Machine-learning estimates, not calculations

At the ML-r2SCAN+rVV10 level, P63/mmc Ti2GaC(0001) on Pa-3 PtP2(110) (remark: this method failed a lab check: work of separation) shows a work of separation per unit area of 4.3 J m-2.